Estimated by a model fitted to DFT

formula & symmetry & system & method & remark & result \\
\hline
wurtzite GaN & P63mc & nearest-neighbor As_N–Sr_Ga pair & surrogate HSE & shallow levels aren't counted & ε(0/−1) − E_v 1.3 eV \\
4H-SiC & P63mc & nearest-neighbor F_C–C_i pair & ML-predicted HSE & shallow levels aren't counted & ε(+2/+1) − E_v 0.13 eV \\
periclase (MgO) & - & nearest-neighbor Ge_Mg–Ti_Mg pair & estimated HSE & shallow levels aren't counted & ε(0/−1) − E_v 5.82 eV \\
ordered Hf0.5Zr0.5O2 & Pc & nearest-neighbor Y_Zr–Mn_i pair, an ordered alloy & ML-estimated HSE & shallow levels aren't counted & ε(+2/+1) − E_v 2.3 eV \\
2H-WS2 & P63/mmc & Ba on W's site next to N on S's site & estimated HSE & shallow levels aren't counted & ε(0/−1) − E_v 0.32 eV \\
cubic GaP & - & nearest-neighbor Ba_Ga–Cd_Ga pair & ML-estimated HSE & shallow levels aren't counted & ε(+1/0) − E_v 0.06 eV \\
alpha-Al2O3 & - & nearest-neighbor V_Al–V_Al pair & ML-HSE & shallow levels aren't counted & ε(0/−1) − E_v 1.6 eV \\
α-quartz SiO2 & P3221 & nearest-neighbor As_Si–K_Si pair & ML-HSE & shallow levels aren't counted & ε(+1/0) − E_v 1.22 eV \\
hafnon (HfSiO4) & - & nearest-neighbor Cu_Hf–Si_Hf pair & estimated HSE & shallow levels aren't counted & ε(−4/−5) − E_v 6.38 eV \\
hexagonal La2O3 & - & nearest-neighbor Al_La–Cl_i pair & estimated HSE & shallow levels aren't counted & ε(0/−1) − E_v 2.68 eV \\
hexagonal BN & - & nearest-neighbor In_B–V_N pair & ML-predicted HSE & shallow levels aren't counted & ε(0/−1) − E_v 3.79 eV \\
bixbyite In2O3 & Ia-3 & nearest-neighbor Mn_i–Na_i pair & surrogate HSE & shallow levels aren't counted & ε(+4/+3) − E_v 0.93 eV \\
monoclinic ZrO2 & P21/c & W on Zr's site next to interstitial C & ML-predicted HSE & shallow levels aren't counted & ε(+5/+4) − E_v 2.27 eV \\
cuprite (Cu2O) & - & nearest-neighbor C_O–V_Cu pair & surrogate HSE & shallow levels aren't counted & ε(−1/−2) − E_v 1.82 eV \\
ZB InP & - & nearest-neighbor As_In–Sn_In pair & estimated HSE & shallow levels aren't counted & ε(+2/+1) − E_v 0.54 eV \\
anatase TiO2 & I41/amd & Ga on Ti's site next to N on O's site & estimated HSE & shallow levels aren't counted & ε(+6/+4) − E_v 1.48 eV \\
ferroelectric orthorhombic HfO2 & - & nearest-neighbor Na_Hf–H_i pair & ML-predicted HSE & shallow levels aren't counted & ε(+1/0) − E_v 0.77 eV \\
diamond cubic Si & - & nearest-neighbor Sb_Si–Fe_i pair & ML-HSE & shallow levels aren't counted & ε(+2/+1) − E_v 0.34 eV \\
C-type Sc2O3 & - & nearest-neighbor Mg_Sc–Sn_Sc pair & estimated HSE & shallow levels aren't counted & ε(0/−2) − E_v 4.55 eV \\
alpha-Ge & - & nearest-neighbor Co_Ge–N_i pair & surrogate HSE & shallow levels aren't counted & ε(0/−1) − E_v 0.65 eV \\
β-Si3N4 & - & nearest-neighbor V_Si–Li_i pair & surrogate HSE & shallow levels aren't counted & ε(0/−1) − E_v 0.83 eV \\
2H-MoS2 & - & nearest-neighbor Si_Mo–V_Mo pair & ML-HSE & shallow levels aren't counted & ε(−2/−3) − E_v 1.25 eV \\
wurtzite BeO & - & nearest-neighbor Li_Be–Na_Be pair & ML-HSE & shallow levels aren't counted & ε(+1/0) − E_v 0.46 eV \\
cubic Y2O3 & Ia-3 & Sb on Y's site next to a vacancy of O & ML-predicted HSE & shallow levels aren't counted & ε(+3/+2) − E_v 2.27 eV \\